Output of a DFT surrogate for possibly hypothetical materials (not simulated directly).

| Crystal | Space group | Case | Theory | Remark | Result |
|---|---|---|---|---|---|
| orthorhombic Ba4Ti3O10 (barium titanium oxide) | Fmm2 | interstitial gold (Au_{i}) | an ML model of the study of a defect (r2SCAN, against HSE06's band edges) | further charges may be stable | E_form (mid-gap Fermi level, growth conditions favoring the defect) 4.71 eV |
| (201)-oriented orthorhombic HfGe3C4 surface | Cmmm | - | ML-DFT-r2SCAN | - | E_surf 1.09 J/m^2 |